These calculated values have been blurred a little, so none is exact

| Crystal | Space group | System | Theory | Remark | Result |
|---|---|---|---|---|---|
| C | Fd-3m | As on C's site next to O on C's site | approximate HSE06 | As_C–O_C(0) has rearranged away from the named sites | Fermi-level-dependent binding energy at mid-gap 2.25 eV |
| silicon | - | complex of nitrogen replacing a silicon atom and a platinum atom occupying a silicon site | approximate HSE06 | N_Si–Pt_Si(-1) has rearranged away from the named sites | stabilization energy of the pair in N_Si(0) + Pt_Si(-1) → N_Si–Pt_Si(-1) 2.21 eV |